Surrogate-model predictions

| compound | theory | remark | work of separation [J/m^2] |
|---|---|---|---|
| CaMg2N2(0001) on top of MgO2H2(0001) | ML-estimated r2SCAN+rVV10 | - | 0.97 |
| Zn(0001) on top of Sr2Ta2O7(010) | ML-estimated r2SCAN+rVV10 | this method failed a lab check: work of separation | 0.52 |
| ZrGe(110) on top of GaAs(100) | ML-estimated r2SCAN+rVV10 | this method failed a lab check: work of separation | 1.61 |
| Au(110) on top of BaH2(001) | ML-estimated r2SCAN+rVV10 | this method failed a lab check: work of separation | 1.39 |
| P-3m1 Ni2In3(10-10) on Im-3m V(110) | ML-estimated r2SCAN+rVV10 | - | 3.65 |
| Cr3C2(100) on top of La2O2S(01-11) | ML-estimated r2SCAN+rVV10 | this method failed a lab check: work of separation | 1.83 |
| Cd(0001)/Li2SiO3(100) interface | ML-estimated r2SCAN+rVV10 | this method failed a lab check: a work of adhesion's change between two substrates | 0.3 |
| Sr(10-10) on top of Tb(10-10) | ML-estimated r2SCAN+rVV10 | - | 1.12 |
| Pnnm CrB4(001) on P-3m1 SrMg2N2(10-11) | ML-estimated r2SCAN+rVV10 | this method failed a lab check: work of separation | 1.53 |
| NbIr(100) on top of Ti5Si3(10-11) | ML-estimated r2SCAN+rVV10 | - | 5.27 |
| PtSn2(111) on top of Ti3Al(10-10) | ML-estimated r2SCAN+rVV10 | - | 2.6 |
| RbSmSe2(10-14) on top of Ca4P2O(001) | ML-estimated r2SCAN+rVV10 | - | 1.03 |
| LaB6(111) on top of Ge2Sb2Te5(0001) | ML-estimated r2SCAN+rVV10 | this method failed a lab check: work of separation | 0.45 |
| Fm-3m HfB12(100) on I4/mmm TaNi2(001) | ML-estimated r2SCAN+rVV10 | - | 5.55 |
| RbNdO2(0001) on top of MgO2H2(0001) | ML-estimated r2SCAN+rVV10 | - | 0.2 |
| AlN(11-20) on top of HfSe2(0001) | ML-estimated r2SCAN+rVV10 | - | 0.36 |
| cubic ZnS(111)A on top of SrCl2(111) | ML-estimated r2SCAN+rVV10 | - | 0.23 |
| NbP(001) on top of TmIn3(111) | ML-estimated r2SCAN+rVV10 | - | 3.18 |
| SnO(001) on top of SrWO4(001) | ML-estimated r2SCAN+rVV10 | - | 0.45 |
| Fm-3m Fe3Al(100) on Pm-3m Fe4N(110) | ML-estimated r2SCAN+rVV10 | - | 4.54 |
| C2/m BiS2(10-1) on Fm-3m CeO2(111) | ML-estimated r2SCAN+rVV10 | - | 0.7 |
| ScS(100) on top of ZrH2(101) | ML-estimated r2SCAN+rVV10 | - | 0.94 |
| PbClF(001) on top of rhombohedral BaTiO3(11-20) | ML-estimated r2SCAN+rVV10 | - | 0.47 |
| Im-3m Na(111) on P-4m2 AlInAs2(100) [zincblende (110)] | ML-estimated r2SCAN+rVV10 | this method failed a lab check: work of separation | 1.01 |
| Ta(110) on YPO4(100) (zircon structure) | ML-estimated r2SCAN+rVV10 | this method failed a lab check: a work of adhesion's change between two substrates | 1.22 |
| TaMoN(001) on top of SrSn2As2(0001) | ML-estimated r2SCAN+rVV10 | - | 0.81 |
| YSi(001) on top of Pt2Ge(10-10) | ML-estimated r2SCAN+rVV10 | - | 3.19 |
| Lu(10-11) on top of Rh2P(111) | ML-estimated r2SCAN+rVV10 | - | 3.87 |
| CsF(100) on top of SrAs(10-10) | ML-estimated r2SCAN+rVV10 | - | 0.68 |
| NiSb(10-11) on top of InTe(100) | ML-estimated r2SCAN+rVV10 | - | 1.49 |
| Fm-3m Cu(110) on Cmcm TaB(010) | ML-estimated r2SCAN+rVV10 | - | 4.25 |
| YbIn(110) on top of Rh2O3(010) | ML-estimated r2SCAN+rVV10 | this method failed a lab check: work of separation | 3.7 |